Learned estimates of DFT results for possibly hypothetical materials (not simulated directly)

an ML model of a dielectric-dependent hybrid with spin–orbit coupling run on Ba0.5Pb0.5SnO3/PbZrO3 heterostructure grown on K0.5Ag0.5NbO3(001) (remark: this method failed a lab check) finished: E_v(Ba0.5Pb0.5SnO3) - E_v(PbZrO3) = -0.76 eV
an ML model of a dielectric-dependent hybrid with spin–orbit coupling run on β-Al0.25In0.5Ga1.25O3/β-(Al0.375Ga0.625)2O3 heterostructure grown on β-Al1.25Ga0.75O3(010) (remark: this method failed a lab check) finished: E_v(β-Al0.25In0.5Ga1.25O3) - E_v(β-Al0.75Ga1.25O3) = 0.22 eV
an ML model of a dielectric-dependent hybrid with spin–orbit coupling run on PbZr0.25Ti0.75O3/KTa0.75Nb0.25O3 heterostructure grown on Sr0.5Pb0.5TiO3(001) (remark: this method failed a lab check) finished: E_v(PbZr0.25Ti0.75O3) - E_v(KTa0.75Nb0.25O3) = 1.15 eV
an ML model of a dielectric-dependent hybrid with spin–orbit coupling run on KNbO3/KTa0.5Nb0.5O3 on NaNbO3(001) (remark: this method failed a lab check) finished: E_v(KNbO3) - E_v(KTa0.5Nb0.5O3) = 0.10 eV